Estimated by a model fitted to DFT

Pm-3m YbPd(110) on Fd-3m LaPt2(110); ML-estimated r2SCAN+rVV10; ideal work of separation (W_sep): 2.51 J m-2
interface between K(110) and YTaO4(−111); ML-estimated r2SCAN+rVV10 (remark: this method failed a lab check: a work of adhesion's change between two substrates); separation work: 0.61 J m-2
Na(100) (Im-3m)/PtGeSe(010) (Pca21); ML-estimated r2SCAN+rVV10 (remark: this method failed a lab check: work of separation); ideal work of separation (W_sep): 1.32 J m-2
Fm-3m ThP(100) on C2/c V2Se9(110); ML-estimated r2SCAN+rVV10 (remark: this method failed a lab check: work of separation); ideal work of separation (W_sep): 1.46 J m-2
NbSb2(001) (C2/m)/MnBi(10-10) (P63/mmc); ML-estimated r2SCAN+rVV10; ideal work of separation (W_sep): 1.59 J m-2
Ti2InN(0001) (P63/mmc)/Pd(110) (Fm-3m); ML-estimated r2SCAN+rVV10; ideal work of separation (W_sep): 5.31 J m-2
LaPd3(111) (Pm-3m)/PdTe2(0001) (P-3m1); ML-estimated r2SCAN+rVV10; ideal work of separation (W_sep): 1.82 J m-2
Co2Si(001) (Pnma)/ZnPtF6(01-12) (R-3); ML-estimated r2SCAN+rVV10 (remark: this method failed a lab check: work of separation); ideal work of separation (W_sep): 1.24 J m-2
K(110) (Im-3m)/Ru(10-11) (P63/mmc); ML-estimated r2SCAN+rVV10; ideal work of separation (W_sep): 1.23 J m-2
interface between Cu3Au(111) and B-ended MgB2(0001); ML-estimated r2SCAN+rVV10 (remark: this method has passed no lab check, and failed one on pairs that react); separation work: 3.59 J m-2
Ti3Al(10-10) (P63/mmc)/MoSi2(001) (I4/mmm); ML-estimated r2SCAN+rVV10; ideal work of separation (W_sep): 4.14 J m-2
Pd(100) (Fm-3m)/RbH(110) (Fm-3m); ML-estimated r2SCAN+rVV10 (remark: this method failed a lab check: work of separation); ideal work of separation (W_sep): 1.65 J m-2